Estimated by a model fitted to DFT

| compound | method | remark | work of separation (WoS) [J/m2] |
|---|---|---|---|
| MoO$_2$ ($\bar{1}$01) (tugarinovite structure)–Pb (001) interface | ML-estimated r2SCAN+rVV10 | this method has passed no lab check, and failed one on pairs that react | 0.58 |